Cu(111) on Li2O(111) (antifluorite structure)
functional: ML-r2SCAN+rVV10 with HSE06 band edges
Schottky barrier to the conduction band: 5.14 eV

β-Ba2TiO4, (011) facet
functional: ML-DFT-r2SCAN
γ_surf: 0.76 J/m^2

cubic Cd2InTaO6 [Fm-3m]
functional: ML-DFT-r2SCAN
shear modulus: 78 GPa

Zn0.0625Cd0.9375Se/CdS on InP(001)
functional: ML-HSE06 + SOC
remark: this method failed a lab check
valence band offset (Zn0.0625Cd0.9375Se relative to CdS): 0.65 eV

hexagonal Th2Ir3Ge [P6_3/mmc]
functional: ML-DFT-r2SCAN
formation energy: -0.89 eV/atom

Si0.4375Ge0.5625–Si0.71875Ge0.28125 heterointerface, (110) orientation, at the in-plane lattice constant of GaAs
functional: ML-HSE06 + SOC
remark: this method failed a lab check
valence band offset (Si0.4375Ge0.5625 relative to Si0.71875Ge0.28125): 0.16 eV

amorphous Ni71Fe21B8
functional: ML-DFT-r2SCAN
remark: a learned potential made the glass
formation energy relative to the pure elements: 0.04 eV/atom

rhombohedral ZnSnO3 [R-3]
functional: ML-DFT-HSE06
formation energy: -1.57 eV/atom

monoclinic AgGeTaO5 [C2/c], Ta_Ag defect, in the growth that favours it most
functional: ML-r2SCAN with HSE06 band edges
remark: further charges may be stable
formation energy ΔEf with the Fermi level at the center of the bandgap: 2.75 eV

Fm-3m Al(111) on F-43m AlAs(100)
functional: ML-r2SCAN+rVV10 with HSE06 band edges
remark: this method failed a lab check
Schottky barrier to the conduction band: 1.10 eV

B0.6Sm0.4O1.5 on a 3C-SiC substrate
functional: ML-r2SCAN with hybrid band edges
remark: a learned potential made the glass; this method failed a lab check; 4f levels left out
conduction band offset (B0.6Sm0.4O1.5 minus 3C-SiC): 3.37 eV

NaLaCd3BiP2 [Pbca]
functional: ML-DFT-r2SCAN
formation energy: -0.60 eV/atom

amorphous germanium-silicon-tellurium-selenium (42 at.% Ge, 10 at.% Si, 16 at.% Te and 32 at.% Se)
functional: ML-r2SCAN+D3
remark: a learned potential made the glass
predicted bandgap energy with band tails omitted: 1.29 eV

orthorhombic Mg3SeO2 [Cmc2_1]
functional: ML-r2SCAN+rVV10
compression modulus: 86 GPa

amorphous In64Sn23W13 oxide
functional: ML-r2SCAN+rVV10
remark: a learned potential made the glass
formation energy relative to the pure elements: -1.86 eV/atom

monoclinic CrInGa2Mo4O16 [Pc], V_In^0 defect, In-rich
functional: ML-r2SCAN+U
formation energy: 3.22 eV

cubic HfZrNiIr [F-43m]
functional: ML-DFT-r2SCAN
ωp: 4.94 eV

Ga7InP8 [F-43m], In migration by the interstitial mechanism, charge: 3, path: the easiest
functional: ML-r2SCAN on a learned potential's paths
diffusion barrier: 0.89 eV

ZnS (001) contacted by Be5Au
functional: ML-DFT-r2SCAN
specific interfacial energy: 0.50 J/m^2

Lu3Be/SiO2 interface
functional: ML-DFT-r2SCAN
remark: a learned potential made the glass
work per unit area to separate the interface without relaxation: 3.59 J/m^2

monoclinic AgBi2S3Cl [P2_1/m], Cl_S defect, in the growth that favours it most
functional: ML-r2SCAN+rVV10 with HSE06 band edges
remark: further charges may be stable
formation energy ΔEf with the Fermi level at the center of the bandgap: 0.03 eV

monoclinic Ti2O2F3 [Cc]
functional: ML-r2SCAN+U+rVV10
mh*: 8.7 m₀

monoclinic CaSbSe2F6 [C2/c]
functional: ML-DFT-r2SCAN
me*: 4.9 m₀

largely disordered BeTa/HfSiO4 interface
functional: ML-DFT-r2SCAN
remark: a learned potential made the glass; this method failed a lab check
metal gate effective work function: 3.97 eV